Rough figures, taken from calculations and perturbed at random.

With the approximate HSE06 functional, the metastable transition level below conduction band (0/-1) for a nearest-neighbor Hf<sub>Ga</sub>–O<sub>i</sub> pair in monoclinic gallium(III) oxide works out to 2.17 eV.
Entry for Al on Hf's site next to Y on Hf's site in monoclinic HfO2 (P21/c) (remark: the host may rearrange around Al_Hf–Y_Hf(0)): approximate HSE06 metastable transition level below conduction band (0/-1) = about 3.74 eV.
Result for a nearest-neighbor Si<sub>Zr</sub>–O<sub>i</sub> pair in baddeleyite (zirconium dioxide), approximate HSE06 level, metastable transition level below conduction band (0/-1): 2.5 eV.
Approximate HSE06 puts the metastable transition level below conduction band (-2/-3) for a nearest-neighbor Al<sub>Ti</sub>–V<sub>Sr</sub> pair in antiferrodistortive STO (remark: sensitive to the host's soft mode; the perfect host can distort, which the reference lacks) at 2.79 eV.
Estimated metastable transition level below conduction band (+2/+1) for a nearest-neighbor N<sub>O</sub>–V<sub>O</sub> pair in anatase (titania) (remark: N_O–v_O(+1) is lower with its parts further apart; a level of N_O–v_O may be missing) (approximate HSE06): 2.11 eV.
Entry for a nearest-neighbor La<sub>Hf</sub>–La<sub>Zr</sub> pair in HZO (Pc, monoclinic, chemically ordered alloy): approximate HSE06 metastable transition level below conduction band (-1/-2) = 4.9 eV.
